- Ta3Se2S4 in P3m1: ML-r²SCAN+rVV10 net magnetization 0.18 Bohr magnetons per atom
- K2UAc2S6 in C2/m, #12: ML-r²SCAN+rVV10 predicted smallest direct gap 1.0 eV
- amorphous magnesium-arsenic-tellurium (22 at.% Mg, 17 at.% As and 61 at.% Te): ML-r²SCAN+rVV10 (remark: a learned potential made the glass) average coordination number Z 3
- LaZn4 in I4/mmm: ML-r²SCAN absorption cross section per unit volume of a small sphere in water from 700 to 1350 nm 5.4 μm²/μm³
- SrMg2AlPt5Au3 in R-3m: ML-r²SCAN worst-axis resistivity scaling figure of merit ρ0 × λ 33 ×10⁻¹⁶ Ω m²
- amorphous Ta73B27 oxide: ML-r²SCAN with HSE06's shift (remark: a learned potential made the glass; this method failed a lab check) index of refraction (n) for 633 nm light 1.98
- MgTaNb4Cu3B8 in P1, #1: ML-r²SCAN transverse speed of sound 4.4 km s⁻¹
- InAs/InAlAs (In content 18.75%) heterojunction grown on InP(110): ML-HSE06+SOC predicted energy gap of the second layer 1.8 eV
- NaOsCl2F4 in P1, #1: ML-r²SCAN+rVV10 valence-band density-of-states effective mass 11 mₑ
- SiGeAs in P3m1, #156, at 300 K: ML-r²SCAN median free path ℓ of the phonons that carry heat 230 nm
- Rb2Li2GeO4 in C2/m, #12: ML-r²SCAN+SOC SOC-corrected r2SCAN band gap 4.4 eV
- Y4MgRu3 in P4/mmm: ML-r²SCAN incompressibility K 88 GPa
- Sc3Ni16Sb9 in C2/c: ML-r²SCAN stiffness matrix element C66 49 GPa
- Ca5Ru2O10 in Cmce, #64: ML-r²SCAN energy distance to the next-lowest conduction band with the same spin orientation 0.0 eV
- Sr2Mg6Al3In2Ag3Se16 in I-42m, #121: ML-r²SCAN+rVV10 and r²SCAN longitudinal g_max 86 mV m/N
- P-42m AgIn5Se8(001) on Pm-3m CsPbF3(100): ML-r²SCAN+rVV10 potential step due to the interface dipole 0.5 eV
- NbMn2Ni9 in P4/mmm, #123: ML-r²SCAN degree of transport spin polarisation 20 %
- Ca4Ge7Bi4Pb7 in P63/mmc, #194: ML-r²SCAN density of states at the Fermi level 0.26 per eV per atom
- KGe2IO6 in Fm-3m, #225: ML-r²SCAN predicted smallest direct gap 1.9 eV
- CaMg8Sc7Ti2Pt14 in C2/m, #12: ML-r²SCAN R at the reflectance dip 36 %
- LaCuMn2Ga2 in P-3m1, #164: ML-r²SCAN electrical resistivity times electron MFP 24 ×10⁻¹⁶ Ω m²
- Y2InBi in Cmcm: ML-r²SCAN+rVV10 density of states at the Fermi level 0.40 per eV per atom
- LiPtFeO6 in C2/c, #15: ML-r²SCAN specific heat at constant volume at 298 K 0.46 J/(g K)
- PrAl3Br12 in P3121: ML-r²SCAN+rVV10 shifted to the HSE06 gap refractive index in the long-wavelength limit 1.8